Approximate values from a learned model for materials that may not exist (not calculations)

| compound | theory | remark | separation work [J/m2] |
|---|---|---|---|
| C2/c BiO2(100) on P21/m ZrS3(001) | ML-r2SCAN+rVV10 | this method failed a lab check | 0.22 |
| trigonal CaZn2P2(0001)/anti-K2NiF4-type Ca4P2O(001) stack | ML-r2SCAN+rVV10 | this method failed a lab check | 1.01 |